These calculated values have been blurred a little, so none is exact

monoclinic HfO2 [P21/c], Ta on Hf's site next to interstitial N / approximate HSE06 (remark: Ta_Hf–N_i can rearrange into a lower defect) / charge-state transition level (−3/−4) referenced to the VBM 5.96 eV
m-zirconia, fluorine substitutional on oxygen complexed with an yttrium substitutional on zirconium / approximate HSE06 / charge-state transition level (+1/0) referenced to the VBM 0.31 eV